Estimates, from a fitted model

# ML-estimated band gap [electron volts]; ML-estimated Debye temperature Θ_D [K]; ML-estimated bulk modulus K [GPa]; ML-estimated heat of formation [eV per atom]
Y0.87Yb0.13PO4: 6.8 554 146 -3.40
Cs2Hf0.96Zr0.04Cl6: 5.3 144 12.9 -2.35
Ca2LiSb3O10 (P21/m, No. 11): 4.3 492 121 -2.23
BaMg0.9Na0.1GeO4: 5.3 385 82 -2.76
AlIO (Pmmn): 4.8 256 32.7 -2.21
Rb2Zn3(SeS3)4: 2.4 202 18.0 -0.52
K2Tb12Si5Se12O17: 2.8 305 86 -2.87
HfS1.77Se0.23: 1.6 228 40.4 -1.73
CsPt2Br5 (I4/mcm, No. 140): 2.0 112 14.9 -0.81
Ca2As2Se5: 1.6 222 36.4 -1.02
Rb2PdSe10: 1.5 157 17.4 -0.43
Li3PrAs2: 0.9 366 53 -1.10
ZnS0.92W0.08: 2.9 328 77 -0.95
GaN0.93As0.07 (P63mc, No. 186): 2.7 598 184 -0.66
Li3ZnB5O10: 4.7 545 52 -2.55
Ba2CaCo3O6: 2.1 336 90 -2.19
Cr0.3Bi0.7AgP2S6: 1.4 219 30.9 -0.36
CaNbF6 (R-3, No. 148): 2.4 251 10.8 -3.58
BeZn5Cd4Hg4Te14: 1.2 173 45.1 -0.41
praseodymium titanate: 3.4 500 169 -3.62
Se4WAg2: 1.6 136 17.0 -0.25
Tl2ZnSiTe4: 1.0 138 23.0 -0.34
K3PMo3Se13: 1.5 149 16.7 -0.61
TlIn0.01Ga0.99Te2: 1.0 147 22.4 -0.42